Compound & Symmetry & System & Method & Remark & Result \\
\hline
O₄TmZn & I4₁22 & - & ML-r2SCAN+U & - & mean electron effective mass 3.6 electron masses \\
Cs6Ca2LuSb3O8 & P2 & at 300 K & ML-r²SCAN & - & isotopically pure lattice thermal conductivity 0.76 W/(m K) \\
ZrTe (112̄0) (P6̄m2)/AgGaTe₂ (101) (I4̄2d) stack & - & - & ML-r2SCAN+rVV10 with HSE06 band edges & this method failed a lab check & electron barrier 0.47 eV \\
amorphous Si₀.₆₂Ca₀.₂₂Al₀.₁₆OxNy (N/(N+O) = 0.38) & - & - & ML-r2SCAN with HSE06's shift & a learned potential made the glass; this method failed a lab check & predicted Tauc gap 5.29 eV \\
KSeTe2 & Cm & (11-1) surface & ML-r2SCAN+rVV10 & - & surface energy 0.26 J/m² \\
Sr₀.₅Pb₀.₅TiO₃/LaScO₃ heterojunction grown on BaSn₀.₅Ge₀.₅O₃(001) & - & - & an ML model of a dielectric-dependent hybrid with spin–orbit coupling & this method failed a lab check & electron barrier from the first layer into the second 2.59 eV \\
crystalline Zr₃Fe gate electrode on a-Al₂O₃ & - & - & ML-r²SCAN & a learned potential made the glass; this method failed a lab check & effective work function 3.62 eV \\
AgCaEuSi₃ & Fmmm & - & ML-r²SCAN & - & bulk modulus 68 GPa \\